These calculated values have been blurred a little, so none is exact

{"compound": "monoclinic HfO2", "system": "Si atom occupying a Hf site", "method": "approximate HSE06", "ε(0/-1) referenced to the valence band edge [eV]": 4.51}
{"compound": "wurtzite GaN", "system": "Li-on-Ga substitution directly beside a single Cd atom replacing Ga", "method": "approximate HSE06", "remark": "the host may rearrange around Cd_Ga–Li_Ga(+1); the host may rearrange around Cd_Ga–Li_Ga(0)", "+1/0 thermodynamic level (from VBM) [eV]": 0.16}
{"compound": "cubic GaAs", "system": "complex of Ga at a site normally held by As and an interstitial Li atom at nearest-neighbour separation", "method": "approximate HSE06", "+1/0 thermodynamic level (from VBM) [eV]": -0.39}
{"compound": "3C-SiC", "system": "1NN complex of one N atom in place of a host C atom with an empty Si lattice site", "method": "approximate HSE06", "0/-1 ionization level above the VBM [eV]": 1.43}
{"compound": "baddeleyite (ZrO2)", "system": "Ca-on-Zr substitution next to the Si_Zr substitutional defect", "method": "approximate HSE06", "remark": "some electrons of Ca_Zr–Si_Zr(-3) may be the host's own", "ε(-2/-3) above the valence band maximum [eV]": 5.99}
{"compound": "rutile SnO2", "system": "gallium in place of one tin atom paired with a gallium atom occupying a tin site", "method": "approximate HSE06", "ε(-1/-2) referenced to the valence band edge [eV]": 1.42}
{"compound": "zinc-blende InP", "system": "one Sn atom in place of a host In atom with a vacant P site as its nearest neighbour", "method": "approximate HSE06", "+2/0 level relative to the VBM [eV]": 0.5}
{"compound": "α-Al2O3", "system": "vacancy on the Al site", "method": "approximate HSE06", "remark": "v_Al can rearrange into a lower defect", "transition level above valence band (0/-1) [eV]": 1.4}